Rough figures, taken from calculations and perturbed at random

Within approximate HSE06, F on O's site next to a vacancy of O in m-HfO2 is found to have a fixed-charge binding energy for F_O(0) + v_O(-2) → F_O–v_O(-2) of 0.36 eV.